Estimated by a model fitted to DFT

crystal & case & functional & binding energy (positive if they attract) (Ba_Hf(-2) + Cu_Hf(-2) → Ba_Hf–Cu_Hf(-4)) [eV] \\
\hline
monoclinic hafnium(IV) oxide & barium-copper pair (Ba_Hf–Cu_Hf) & ML-estimated HSE & 0.13 \\